1. cubic MgMn3N (space group #221): ML-r²SCAN plasma energy ħω_p 2.9 eV
2. tetragonal Co2PdGa3 (space group #123): ML-r²SCAN K0 173 GPa
3. triclinic C15H14N2O2S (space group #2): ML-r2SCAN+rVV10 CBM effective mass 7 m0
4. I41md NbAs(001) on Pmc21 AlInN2(010) [wurtzite (10-10)], fit 2: ML-r2SCAN+rVV10 (remark: this method failed a lab check) work of separation per unit area 3.2 J/m²
5. orthorhombic Mn3TiN3 (space group #36): ML-r2SCAN, quasi-harmonic to first order mean linear thermal expansion coefficient at 300 K from r2SCAN 9 10⁻⁶/K
6. Zn0.4375Cd0.5625Se/In0.1875Ga0.8125Sb heterojunction, coherently strained to (110)-oriented ZnSe0.5625Te0.4375: ML-HSE06 + spin-orbit coupling (remark: this method failed a lab check) VBO (Zn0.4375Cd0.5625Se relative to In0.1875Ga0.8125Sb) -1.8 eV
7. R-3m RbHoO2(0001)/R-3c Al2O3(01-12) stack: ML-r2SCAN+rVV10 (remark: this method failed a lab check) work of separation per unit area 0.2 J/m²
8. Ba0.5Sr0.5ZrO3/PbSn0.5Ti0.5O3 on LaScO3(001): an ML model of a dielectric-dependent hybrid + spin-orbit coupling (remark: this method failed a lab check) VBO (Ba0.5Sr0.5ZrO3 relative to PbSn0.5Ti0.5O3) -1.2 eV
9. P63/mmc C(0001)/C2/m Ni3Sn4(001) stack: ML-r2SCAN+rVV10 (remark: this method failed a lab check) work of separation per unit area 0.4 J/m²
10. hexagonal YHf3N4 (space group #194): ML-r²SCAN G 166 GPa
11. cubic Ca2Y6SbO7 (space group #225), (311) face: ML-PBEsol specific surface energy 0.9 J/m²
12. Y2Mn2O7 (space group Fd-3m): ML-HSE06 high-frequency relative permittivity 6.1
13. rhombohedral ZnPbO3 (space group #161): ML-r²SCAN isotopically pure average lattice thermal conductivity at 300 K (r2SCAN, BTE) 5 W/m-K
14. orthorhombic Mg5Cr3O16 (space group #20): ML-r2SCAN+U G 35 GPa
15. Tb2IrZn (space group P21/m): ML-r²SCAN bulk resistivity at room temperature 45 uOhm cm
16. P63mc MoN(10-10)/Ibam Ba2ZnAs2(110) stack: ML-r2SCAN+rVV10 (remark: this method failed a lab check) work of separation per unit area 1.2 J/m²